compound; symmetry; case; functional; remark; result
Be3SeS2; Cc; S on Be's site; ML-r2SCAN with HSE06 band edges; further charges may be stable; transition level above valence band (+1/0) 0.98 eV
Cs2LiPuCl6; Fm-3m; -; ML-r2SCAN+rVV10; -; electron effective mass 21.6 m_e
tetragonal CuCdNiSiS4; I-4; -; ML-r²SCAN; -; estimated band gap 0.51 eV
ML MoSi2N4 contacted by AuAl2(111); -; -; ML-r2SCAN+rVV10; -; unrelaxed work of separation 0.30 J/m²
amorphous Ge58B26Si16; -; -; ML-r²SCAN; a learned potential made the glass; density 4.92 g/cm³
tetragonal ThNBr; P4/nmm; -; ML-HSE06; -; electronic permittivity 5.43
orthorhombic Cs2W3Mo3Se6; Fmm2; -; ML-r2SCAN+rVV10; -; formation energy -0.69 eV/atom
La4AgAlAs2F2; P63/mmc; -; ML-r²SCAN; -; estimated band gap 0.00 eV
orthorhombic Be2CdGe2Se3; P212121; (001) surface plane; an ML model of the study of adsorption in HSE06 (starting from r2SCAN's structures); -; adsorption energy of CO by HSE06 -0.56 eV
monoclinic ScWN3; C2/c; -; ML-r²SCAN; without LO-TO splitting; highest zone-center phonon 1003 cm-1
triclinic Zn16Sn15AsO48; P-1; -; ML-r²SCAN; -; formation energy -1.69 eV/atom
ZrCd7; Fm-3m; -; ML-r²SCAN; -; shear modulus 21.9 GPa
body-centered cubic Mo; -; Sc as a dilute alloying solute; ML-r²SCAN; -; heat of solution from its element -0.13 eV
monolayer SnS2 on HfTe2; -; -; ML-r2SCAN+rVV10 with HSE06 band edges; this method failed a lab check; electron barrier 0.26 eV
amorphous As15Sb24Si13Te30Se18; -; -; ML-r2SCAN+D3; a learned potential made the glass; estimated gap without tail states 1.26 eV
monoclinic Ba8RhIr2; C2/m; (201) surface plane; ML-r2SCAN+rVV10; -; surface energy 0.34 J/m2
cubic Sc6Mg2CS; Fm-3m; -; ML-r²SCAN; -; plasma frequency 1.64 eV
monoclinic SiNb7N12; Pm; -; ML-r2SCAN, quasi-harmonic to first order; -; mean linear thermal expansion at 300 K by r2SCAN 5.9 10⁻⁶/K
Na4ZnBi2; C2221; -; ML-r2SCAN+rVV10; -; hole mass 0.60 m_e
Fm-3m ThN(110) on 4H SiC(0001)B, fit 2; -; -; ML-r2SCAN+rVV10 with HSE06 band edges; this method failed a lab check; electron barrier 1.28 eV
tetragonal CaYFeO4; P4/nmm; (001) surface plane; ML-r²SCAN; -; surface energy 0.99 J/m2
interface of In0.375Ga0.625As0.4375Sb0.5625 with In0.625Ga0.375As0.6875Sb0.3125, (001) orientation, at the in-plane lattice constant of InP; -; -; ML-HSE06 + SOC; this method failed a lab check; hole barrier from the first layer into the second 0.15 eV
interface of AlSb0.25As0.75 with Al0.5625In0.4375As, (001) orientation, at the in-plane lattice constant of Zn0.875Cd0.125Se; -; -; ML-HSE06 + SOC; this method failed a lab check; hole barrier from the first layer into the second 0.11 eV
ML GaTe contacted by Pb(100); -; -; ML-r2SCAN+rVV10 with HSE06 band edges; this method failed a lab check; electron barrier 0.49 eV